{"formula": "P6/mmm TaB2(0001) on Pm-3m VIr3(111)", "xc": "ML-r2SCAN+rVV10", "remark": "this method failed a lab check", "work of separation (WoS) [J/m2]": 6.18}
{"formula": "amorphous Si37As25Se32Te6", "xc": "ML-r2SCAN+rVV10", "remark": "a learned potential made the glass", "formation energy relative to the pure elements [eV/atom]": -0.12}